ML-r2SCAN gives a neutral missing Co atom in CoTi4S8 [#12] (under cobalt-rich conditions) an E_form of 0.6 eV.
ML-r2SCAN+rVV10 predicts that a neutral missing S atom in Ta4MoS8 [#164] (under sulfur-rich conditions) has an E_form of 3.6 eV.
ML-r2SCAN gives a neutral missing Mg atom in Mg2Cd3ZnO6 [#12] (under magnesium-rich conditions) an E_form of 8.3 eV.
ML-r2SCAN+U gives a neutral missing O atom in monoclinic Gd2Mo3O12 (under oxygen-rich conditions) an E_form of 4.2 eV.
ML-r2SCAN gives a neutral C vacancy in C8H6BrN [P-1] (C-rich) an E_form of 0.2 eV.
ML-r2SCAN predicts that a neutral missing In atom in NiPd5In2 [#129] (under indium-rich conditions) has an E_form of 2.7 eV.
ML-r2SCAN predicts that a neutral Zr vacancy in Cl8Zr5 [R-3m] (Zr-rich) has an E_form of 2.4 eV.
ML-r2SCAN predicts that a neutral missing N atom in Ba2MnAlN3 [#2] (under nitrogen-rich conditions) has an E_form of 2.4 eV.
ML-r2SCAN predicts that a neutral missing Hf atom in Hf8SnTe7Se32 [#19] (under hafnium-rich conditions) has an E_form of 6.0 eV.
ML-r2SCAN+rVV10 gives a neutral missing Ag atom in Cs2Ag2HfTe4 [#21] (under silver-rich conditions) an E_form of 1.1 eV.
ML-r2SCAN predicts that a neutral N vacancy in V2GaN [P63/mmc] (N-rich) has an E_form of 3.2 eV.
ML-r2SCAN+rVV10 gives a neutral missing Br atom in AgIrBr6 [#12] (under bromine-rich conditions) an E_form of 1.1 eV.
ML-r2SCAN predicts that a neutral missing O atom in Zn4As6ON12 [#217] (under oxygen-rich conditions) has an E_form of 3.4 eV.
ML-r2SCAN gives a neutral missing vanadium atom in Y35Nb5V14CoTe14 [#8] (under vanadium-rich conditions) an E_form of 0.7 eV.
ML-r2SCAN predicts that a neutral missing Zr atom in ZrTiO4 [#2] (under zirconium-rich conditions) has an E_form of 15.2 eV.
ML-r2SCAN gives a neutral missing Ag atom in CaAg2Bi2 [#129] (under silver-rich conditions) an E_form of 0.0 eV.
ML-r2SCAN+rVV10 gives a neutral missing Ag atom in Ba2CoAgAs2 [#51] (under silver-rich conditions) an E_form of 0.2 eV.
ML-r2SCAN predicts that a neutral missing N atom in W3SiN5 [#12] (under nitrogen-rich conditions) has an E_form of 2.1 eV.
ML-r2SCAN gives a neutral missing Fe atom in Fe3Bi2 [#166] (under iron-rich conditions) an E_form of 0.4 eV.
ML-r2SCAN gives a neutral missing La atom in LaYCo [#71] (under lanthanum-rich conditions) an E_form of 1.9 eV.
ML-r2SCAN gives a neutral C vacancy in Ta2NbC3 [P-3m1] (C-rich) an E_form of 0.1 eV.
ML-r2SCAN+rVV10 gives a neutral missing S atom in AgSnAsS4 [#74] (under sulfur-rich conditions) an E_form of 1.3 eV.
ML-r2SCAN gives a neutral As vacancy in Cu3GeO2(AsO4)2 [P21/m] (As-rich) an E_form of 7.8 eV.
ML-r2SCAN+rVV10 predicts that a neutral missing Te atom in Na2CdSnTe4 [#121] (under tellurium-rich conditions) has an E_form of 1.3 eV.
ML-r2SCAN+rVV10 gives a neutral S vacancy in Zn2SSe [Cm] (S-rich) an E_form of 3.9 eV.
ML-r2SCAN predicts that a neutral missing Ir atom in Ir(HF2)3 [#63] (under iridium-rich conditions) has an E_form of 2.3 eV.
ML-r2SCAN+rVV10 predicts that a neutral Bi vacancy in Cu3BiZr4 [C2/m] (Bi-rich) has an E_form of 3.2 eV.
ML-r2SCAN+rVV10 predicts that a neutral missing Li atom in Li3AsSe4 [#31] (under lithium-rich conditions) has an E_form of 3.4 eV.
ML-r2SCAN+rVV10 predicts that a neutral missing Cd atom in Li8Al7Cd8GaP16 [#2] (under cadmium-rich conditions) has an E_form of 2.1 eV.
ML-r2SCAN predicts that a neutral Ti vacancy in Ni2ZnTi [Pmn21] (Ti-rich) has an E_form of 3.0 eV.
ML-r2SCAN gives a neutral O vacancy in K2Ta2WSO12 [C2/m] (O-rich) an E_form of 2.7 eV.
ML-r2SCAN predicts that a neutral missing Zn atom in Zr3Sr2Zn2 [#139] (under zinc-rich conditions) has an E_form of 1.4 eV.